Estimates, from a fitted model

For each compound: ML-estimated highest phonon frequency [wavenumbers]; ML-estimated volume per atom [Å³]; ML-estimated elastic modulus E [gigapascals]; ML-estimated melting point [K]; ML-estimated thermal conductivity [W/(m K)]
La-V-Rh compound LaVRh = 250, 20, 70, 1297, 3.76
Cr2.85C2F0.15 (Pnma, orthorhombic) = 690, 8.9, 400, 1974, 10.7
KRbBH5 = 2300, 15.3, 20, 794, 1.47
Ta2.7Nb0.3N5 (tantalum niobium nitride) (Imm2, orthorhombic) = 890, 11.5, 360, 2235, 7.2
KBiCl4 (potassium bismuth chloride) = 260, 30, 19, 662, 0.55
InSb0.55As0.45 = 210, 31, 62, 936, 7.2
Eu2MnOsO6 = 650, 12.2, 150, 1718, 2.99
Fe2Pt2O7 (iron platinum oxide) = 700, 10.6, 230, 1515, 14.1
Ca2CoSeO6 = 780, 11.7, 140, 1519, 2.54
La3MoBr3O6 = 810, 17.8, 90, 1581, 1.53
In2S2.99O0.01 = 380, 23, 59, 1298, 2.23
B2Pb2O5 = 1400, 13.9, 54, 1151, 1.94
CsFe2BiO5 (cesium iron bismuth oxide) = 750, 15.9, 90, 1356, 2.30
AgYS2 = 300, 23, 60, 1456, 1.17
Sr2CaSO6 = 1000, 13.3, 130, 1910, 2.14
Ba2SrWSe6 (barium strontium tungsten selenide) = 290, 30, 41, 1418, 0.58
NbZn2H3O6 = 2200, 10.2, 90, 1110, 1.60
BaEuAlO4 = 740, 14.6, 140, 2044, 3.31
Sm-Cd compound SmCd3 = 150, 24, 71, 1162, 27.0
NaMgAsHO5 = 1900, 11.0, 110, 1133, 2.58
KCrSeO = 550, 18.3, 90, 1383, 2.48
FeMoPO7 = 1200, 13.5, 80, 1198, 3.05
GeH10S5 (P21, monoclinic) = 2600, 14.7, 14, 363, 1.58
Y0.09DyTb0.91Ga5 = 240, 19.9, 120, 1428, 19.1